## Cu4ScY in Immm, #71, (010) surface
ML-r2SCAN meta-GGA results
surface energy γ: 1.46 J/m²

## LaInO3–LaY0.75Sc0.25O3 heterointerface on a (001) KTaO3 substrate
an ML model of a dielectric-dependent hybrid + SOC results
remark: this method failed a lab check
barrier height for holes going from LaInO3 to LaSc0.25Y0.75O3: 0.21 eV

## Hf0.4Ti0.6O2 gate dielectric on 1L-MoSe2
ML-r2SCAN with hybrid band edges results
remark: a learned potential made the glass; this method failed a lab check
conduction band offset (CBO, Ti0.6Hf0.4O2 relative to MoSe2): 0.53 eV

## Ba2AsN2 in C2/m
ML-HSE06 with spin-orbit coupling where it matters, over all directions results
average electron effective mass: 0.65 mₑ

## Co5NbY2B2 in P4/mbm, #127
ML-r2SCAN meta-GGA results
predicted band gap: 0.00 eV

## In0.3125Al0.6875As0.375Sb0.625–Al0.875Ga0.125As0.8125P0.1875 heterointerface on a (001) GaSb substrate
ML-HSE06 + SOC results
remark: this method failed a lab check
barrier height for holes going from In0.3125Al0.6875As0.375Sb0.625 to Al0.875Ga0.125As0.8125P0.1875: 0.30 eV

## film of hexagonal NbN(10-10) on Bi2TeO5(100)
ML-r2SCAN+rVV10 with HSE06 band edges results
remark: this method failed a lab check
φBn: 1.26 eV

## V4CaRa3F20 in P21/c, #14
ML-r2SCAN+U results
average electron effective mass: 48 mₑ

## FeCuO3 in P212121, #19
ML-PBE0 results
εs: 21.0

## Bi2ScRb3 in Ibam, #72
ML-r2SCAN+rVV10 results
compression modulus: 14.3 GPa

## Zn3CuLa3 in Imm2, #44
ML-r2SCAN meta-GGA results
elastic shear modulus: 12.1 GPa

## La2O3 gate dielectric on InAlAs2
ML-r2SCAN with hybrid band edges results
remark: a learned potential made the glass; this method failed a lab check
conduction band offset (CBO, La2O3 relative to InAlAs2): 1.81 eV

## Co8Mn4Si2AsP in P4/mmm, #123
ML-r2SCAN meta-GGA results
elastic shear modulus: 113 GPa

## Pm-3m LaAlO3(110) on I41/amd SrCu2O2(100)
ML-r2SCAN+rVV10 with HSE06 band edges results
barrier height for holes going from LaAlO3 to SrCu2O2: -2.05 eV

## a-B0.67Ta0.22Nb0.06Ba0.05O1.76
ML-r2SCAN+rVV10 results
remark: a learned potential made the glass
formation energy: -2.70 eV per atom

## SrCa2SnTe4 in Fmm2
ML-HSE06, on the structure from r2SCAN+rVV10 results
ion-clamped dielectric constant from the HSE06 hybrid functional: 8.8